## In6Zn2MgSe6S6 in P-1
ML-r2SCAN+rVV10 results
predicted band-gap energy: 1.43 eV

## MoSe2S(0 1 1) slab in P2_1/m
ML-r2SCAN results
E_surf: 0.15 J m-2

## AgAc6NaS4 in P4/nmm
ML-r2SCAN+rVV10 results
shear modulus: 24.8 GPa

## crystalline PtTa on amorphous HfSiO4
ML-r2SCAN results
remark: a learned potential made the glass; this method failed a lab check
eWF: 4.59 eV

## Ga2CdSe4 in Cc
ML-GW (G0W0 from HSE06) results
predicted band-gap energy: 2.84 eV

## trigonal Sb2Te(0001) grown on cubic InSb(100)
ML-r2SCAN+rVV10 results
remark: this method failed a lab check
work of separation: 0.43 J m-2

## ScNiPtZn in I-4m2
ML-r2SCAN results
predicted band-gap energy: 0.00 eV

## MnAl2Si6Pd2Pt in C2/m
ML-r2SCAN results
plasma frequency ωp: 3.35 eV